non-crystalline Hf0.72Ti0.14Ta0.14Ox | ML-r2SCAN (remark: a learned potential made the glass) | dielectric constant κ (static): 20
β-Ta2N (10-10) on orthorhombic AlO2H (100) | ML-r2SCAN+rVV10 with HSE06 band edges (remark: this method failed a lab check) | Schottky barrier to the conduction band: 2.6 eV
AgCl2 (space group C2/m, No. 12), (31-1) facet, from the bulk band edges | ML-r2SCAN+rVV10 | ionization energy: 7.0 eV
Y6Rh5 (space group Pnnm, No. 58), (103) facet | ML-r2SCAN | work function: 3.1 eV
Sr3Se2S (space group P2_1/c, No. 14) | ML-r2SCAN and r2SCAN+rVV10 | low-frequency dielectric constant: 10
Li6Hf4Mg3Ti2N12 (space group Pm, No. 6) | ML-HSE06 | predicted band gap: 2.2 eV
Ba2PuPd3S3O11 (space group P-43m, No. 215) | ML-r2SCAN+U | G: 21 GPa
a-Sc0.6Y0.4O1.5–silicon interface | ML-r2SCAN with hybrid band edges (remark: a learned potential made the glass; this method failed a lab check) | conduction-edge offset (Sc0.6Y0.4O1.5 relative to Si): 1.7 eV
V2B3 on CdZnTe2(110) | ML-r2SCAN | interfacial energy: 2.0 J/m2
AgCaGaSe3 (space group Cm, No. 8), T/K = 300 | ML-r2SCAN+rVV10 | isotope-pure lattice thermal conductivity (LTC): 0.8 W/mK
La14YHf (space group Amm2, No. 38) | ML-r2SCAN | intraband plasma frequency: 2.0 eV
c-BN (110)–PtIn2 interface | ML-r2SCAN with HSE06 band edges (remark: this method failed a lab check) | Schottky barrier to the conduction band: 2.2 eV
Zr4C3S2 (space group R-3m), (0001) surface | ML-r2SCAN | specific surface energy: 0.1 J/m2
amorphous Al51In27Ti15Mg7 oxide | ML-r2SCAN (remark: a learned potential made the glass) | dielectric constant κ (static): 13
V5Nb4Au2 (space group R-3, No. 148) | ML-r2SCAN | intraband plasma frequency: 2.3 eV
body-centered tetragonal indium (101)/trigonal Cs2PtC2 (10-10) | ML-r2SCAN+rVV10 (remark: this method failed a lab check) | ideal work of separation (W_sep): 0.4 J/m2
film of PbFCl-type lanthanum fluorosulfide (001) on cubic rubidium selenide (110), fit 2 | ML-r2SCAN+rVV10 with HSE06 band edges | valence-band offset (LaSF minus Rb2Se): -1.2 eV
NbAs2 (space group Pnma, No. 62) | ML-r2SCAN | orientation-averaged linear expansion coefficient α(300 K): 9 ppm/K
ordered MgTe0.2Se0.8 (space group I-4, No. 82), Gd substitutional on Te | ML-r2SCAN with HSE06 band edges (remark: further charges may be stable; 4f levels left out) | (+1/0) charge transition level above the VBM: 2.3 eV
monoclinic Nb2Se3 (10-1) on cubic indium phosphide (100) | ML-r2SCAN+rVV10 with HSE06 band edges (remark: this method failed a lab check) | Schottky barrier to the conduction band: 0.8 eV
1L-PtTe2/iridium oxide (110) interface | ML-r2SCAN+rVV10 | unrelaxed work of adhesion: 1.2 J/m2
MoN2 (space group P63/mmc), interstitial H | ML-HSE06 (remark: further charges may be stable) | (+1/0) charge transition level above the VBM: 1.5 eV
palladium (111) on a baddeleyite-type hafnium oxide (−111) substrate | ML-r2SCAN+rVV10 with HSE06 band edges | Schottky barrier to the conduction band: 2.6 eV
amorphous As56Ga44 oxynitride with 37% N | ML-HSE06 (remark: a learned potential made the glass) | predicted gap with tail states: 3.3 eV